SnCu2VNb2O10 (space group P2_1)
functional: ML-HSE
predicted least direct gap: 1.6 eV

Be6BPO4N4 (space group P-42m)
functional: ML-HSE
predicted least direct gap: 5.8 eV

Ni6ZnCa3O10 (space group C2)
functional: ML-r²SCAN
predicted least direct gap: 2.2 eV

ReHfSr2N5 (space group Pbcn)
functional: ML-r²SCAN
predicted least direct gap: 1.8 eV

Ni2La6Na2B6O21 (space group C2/c)
functional: ML-HSE
predicted least direct gap: 5.1 eV

PbAl2O7B2 (space group R32)
functional: ML-r2SCAN0
predicted least direct gap: 7.0 eV

GaIn10Cd7Te7P11 (space group P-1)
functional: ML-r2SCANh
predicted least direct gap: 1.4 eV

Mg2HgCdSe4 (space group I-42m)
functional: ML-r2SCAN+rVV10
predicted least direct gap: 1.5 eV

IrGaO4 (space group I41md)
functional: ML-HSE
predicted least direct gap: 1.2 eV

Cd2ICl3 (space group C2/m)
functional: ML-HSE
predicted least direct gap: 3.8 eV

Zn2CdK3F9 (space group P-3m1)
functional: ML-r²SCAN
predicted least direct gap: 4.6 eV

SrCr2O4 (space group Pnma)
functional: ML-HSE
predicted least direct gap: 4.4 eV

Na2TlCsF6 (space group R3)
functional: ML-HSE
predicted least direct gap: 5.4 eV

Bi2Pb2S5 (space group Pnma)
functional: ML-HSE
predicted least direct gap: 1.7 eV

Na2TiMnAl2P2O10Cl2F4 (space group P-1)
functional: ML-HSE
predicted least direct gap: 3.3 eV

NpAcCs2Se4 (space group P2/m)
functional: ML-HSE
predicted least direct gap: 1.9 eV

CaSe2Cl10 (space group C2/c)
functional: ML-HSE
predicted least direct gap: 3.6 eV

MgSrNaSiN3 (space group Cm)
functional: ML-HSE
predicted least direct gap: 3.5 eV

BiAgK2S3 (space group P2_13)
functional: ML-HSE
predicted least direct gap: 2.9 eV

Rh3MgLa5O16 (space group P-1)
functional: ML-r²SCAN
predicted least direct gap: 0.2 eV

AlCd2CuSe4 (space group Pmn2_1)
functional: ML-HSE
predicted least direct gap: 1.7 eV

Ti3Si2O10 (space group Cmm2)
functional: ML-GW (G₀W₀@r2SCAN)
predicted least direct gap: 3.9 eV

Sr3As4Te4 (space group Pmn2_1)
functional: ML-r2SCAN+rVV10
predicted least direct gap: 0.9 eV

Al4HgBeO8 (space group P6_3mc)
functional: ML-r2SCAN+U
predicted least direct gap: 2.9 eV

C12H15Cl2CoN4O (space group P-1)
functional: ML-r2SCAN+rVV10
predicted least direct gap: 2.3 eV

CrK2H2F8 (space group P2_1/c)
functional: ML-r2SCAN+U
predicted least direct gap: 1.4 eV

TaOBr2F (space group C2/m)
functional: ML-HSE
predicted least direct gap: 3.6 eV

RbK2Fr15F18 (space group P2_1/m)
functional: ML-HSE
predicted least direct gap: 6.1 eV

Ag2FeV(AsO4)2(OH)2 (space group P-1)
functional: ML-r2SCAN+U
predicted least direct gap: 1.4 eV

sodium hexafluoroplatinate (space group P6_3/m)
functional: ML-HSE
predicted least direct gap: 5.1 eV

MgFrSb (space group C2/m)
functional: ML-HSE
predicted least direct gap: 1.4 eV

K3OsNb2O12B2 (space group Pmm2)
functional: ML-HSE
predicted least direct gap: 2.0 eV